At the ML-r²SCAN level, amorphous Ta64Sc31Si5 oxide (remark: a learned potential made the glass) shows a total dielectric constant (electronic + ionic) of 17.9.
At the ML-r²SCAN level, amorphous Sn79Ge16In5 oxide (remark: a learned potential made the glass) shows a total dielectric constant (electronic + ionic) of 14.0.
At the ML-r²SCAN level, glassy B23.6Al14.2P1.6O60.6 (remark: a learned potential made the glass) shows a total dielectric constant (electronic + ionic) of 4.81.
At the ML-r²SCAN level, amorphous As36Si13Se51 (remark: a learned potential made the glass) shows a total dielectric constant (electronic + ionic) of 8.8.
According to ML-r²SCAN, amorphous C28H29Zr28N15 at 2.168 g/cm³ (remark: a learned potential made the glass) has a total dielectric constant (electronic + ionic) of 16.6.
At the ML-r²SCAN level, glassy Si28Zr5.3O66.7 (remark: a learned potential made the glass) shows a total dielectric constant (electronic + ionic) of 5.02.
At the ML-r²SCAN level, amorphous Mo84Hf11Al5 oxide (remark: a learned potential made the glass) shows a total dielectric constant (electronic + ionic) of 12.0.
According to ML-r²SCAN, glassy Sn28.8Ga4.1In1.4O65.8 (remark: a learned potential made the glass) has a total dielectric constant (electronic + ionic) of 14.4.
According to ML-r²SCAN, glassy B20.7Mg14.1Ti6.6O58.5 (remark: a learned potential made the glass) has a total dielectric constant (electronic + ionic) of 8.4.
According to ML-r²SCAN, glassy InSbS (atomic ratio In:Sb:S = 13:34:53) (remark: a learned potential made the glass) has a total dielectric constant (electronic + ionic) of 26.0.
According to ML-r²SCAN, glassy Al16.3In16.3Te3.9Si2.3O61.2 (remark: a learned potential made the glass) has a total dielectric constant (electronic + ionic) of 12.0.
According to ML-r²SCAN, glassy Si27.8Mg8.3O63.9 (remark: a learned potential made the glass) has a total dielectric constant (electronic + ionic) of 5.03.